# Values estimated by a neural network for possibly hypothetical materials (not simulated directly)

trigonal NaCaYF6 [P3, No. 143] by ML-r2SCAN meta-GGA (remark: without LO-TO splitting) -> highest zone-center phonon frequency 443 cm-1
tetragonal Li3Ge4Sb3Te9S [I-42m, No. 121] by ML-r2SCAN+U (remark: without LO-TO splitting) -> highest zone-center phonon frequency 345 cm-1
scheelite ThGeO4 by ML-r2SCANh (remark: without LO-TO splitting) -> highest zone-center phonon frequency 782 cm-1
tetragonal MgSn3S4 [P4/mmm, No. 123] by ML-r2SCAN+rVV10 (remark: without LO-TO splitting) -> highest zone-center phonon frequency 252 cm-1